Rough figures, taken from calculations and perturbed at random

sapphire (Al2O3), Ge_Al substitution paired with a vacancy on the Al site by approximate HSE06 (remark: Ge_Al–v_Al can rearrange into a lower defect; v_Al can rearrange into a lower defect) => binding energy (positive if they attract) (Ge_Al(+1) + v_Al(-1) → Ge_Al–v_Al(0)) 0.81 eV